A fitted model's guesses (not simulated directly)

Compound & Symmetry & Case & Functional & Remark & Result \\
\hline
Ag2BePbS4 & I-4 & Pb on S's site, in the growth that favours it most & ML-r2SCAN with HSE06 band edges & further charges may be stable & formation energy with the Fermi level at midgap 2.3 eV \\
cubic NZn2Zr3 & P4132, cubic & - & ML-r²SCAN & - & electrical resistivity at 300 K 142 μΩ-cm \\